Estimated by a model fitted to DFT

Task: estimate the surrogate r2SCAN+rVV10 result for PtTe(0001)/Ge2As2Te5(0001) (remark: this method failed a lab check: work of separation).
Answer: interface separation energy 0.51 J m⁻²

Q: What does surrogate r2SCAN+rVV10 give for CuAl(10-1)/KMgF3(100) (remark: this method failed a lab check: work of separation)?
A: The interface separation energy is 0.64 J m⁻².

Q: What does surrogate r2SCAN+rVV10 give for PbTi3O7(100)/CrSi2(10-10)?
A: The interface separation energy is 1.63 J m⁻².

Q: What does surrogate r2SCAN+rVV10 give for P4/nmm Ba2OTe(001) on Pnma SrIn2O4(001)?
A: The interface separation energy is 0.79 J m⁻².

Q: What does surrogate r2SCAN+rVV10 give for Pm-3m Ti3AlN(100) on P63/mmc PtSn(10-10)?
A: The interface separation energy is 2.39 J m⁻².

Task: estimate the surrogate r2SCAN+rVV10 result for TaNi2(110)/AlP(111)A (remark: this method failed a lab check: work of separation).
Answer: interface separation energy 3.09 J m⁻²

Task: estimate the surrogate r2SCAN+rVV10 result for MoP(10-11)/fcc Co(100).
Answer: interface separation energy 4 J m⁻²

Task: estimate the surrogate r2SCAN+rVV10 result for Fm-3m K2S(111) on P63/mmc SrAgP(0001).
Answer: interface separation energy 0.81 J m⁻²

Q: What does surrogate r2SCAN+rVV10 give for P63/mmc TiSe(10-10) on I4/mmm Ca4Bi2O(001) (remark: this method failed a lab check: work of separation)?
A: The interface separation energy is 0.43 J m⁻².

Task: estimate the surrogate r2SCAN+rVV10 result for SrMg2As2(0001)/TlI(010).
Answer: interface separation energy 0.41 J m⁻²

Task: estimate the surrogate r2SCAN+rVV10 result for Pd4Se(100)/LaPt2(110).
Answer: interface separation energy 3.25 J m⁻²

Q: What does surrogate r2SCAN+rVV10 give for LiTl(111)/Y2C(0001)?
A: The interface separation energy is 1.8 J m⁻².

Task: estimate the surrogate r2SCAN+rVV10 result for Fm-3m TiN(100) on P63/mmc Ti2AlN(0001).
Answer: interface separation energy 3.18 J m⁻²

Q: What does surrogate r2SCAN+rVV10 give for YGa2(0001)/Al(110)?
A: The interface separation energy is 2.21 J m⁻².

Task: estimate the surrogate r2SCAN+rVV10 result for CaCrO4(110)/TcP3(100).
Answer: interface separation energy 1.06 J m⁻²

Task: estimate the surrogate r2SCAN+rVV10 result for LuS(100)/V3Si(110).
Answer: interface separation energy 2.29 J m⁻²

Task: estimate the surrogate r2SCAN+rVV10 result for W2B(101)/LaS(100).
Answer: interface separation energy 2.01 J m⁻²

Task: estimate the surrogate r2SCAN+rVV10 result for I4/mcm Zr2Ni(110) on Pm-3m HoMg(100).
Answer: interface separation energy 2.8 J m⁻²

Task: estimate the surrogate r2SCAN+rVV10 result for Ir3Si4(100)/Dy(0001).
Answer: interface separation energy 3.74 J m⁻²

Task: estimate the surrogate r2SCAN+rVV10 result for TiC(100)/BaPd(111).
Answer: interface separation energy 1.53 J m⁻²

Task: estimate the surrogate r2SCAN+rVV10 result for ScS(100)/Pd2Si(11-21).
Answer: interface separation energy 1.68 J m⁻²

Q: What does surrogate r2SCAN+rVV10 give for CrB4(101)/TiSi2(010) [Cmcm]?
A: The interface separation energy is 3.33 J m⁻².

Task: estimate the surrogate r2SCAN+rVV10 result for PbCl2(101)/Sc2O2S(0001).
Answer: interface separation energy 0.36 J m⁻²

Q: What does surrogate r2SCAN+rVV10 give for TaRu(110)/SiC2N4(100) (remark: this method failed a lab check: work of separation)?
A: The interface separation energy is 1.65 J m⁻².